Estimates for ideal, clean interfaces

Crystal & Theory & Remark & Ideal work of separation (W_sep) [J m⁻²] \\
\hline
TiAl(101)/Fe₂O₃(101̄1) & surrogate r2SCAN+rVV10 & this method failed a lab check: work of separation & 3.4 \\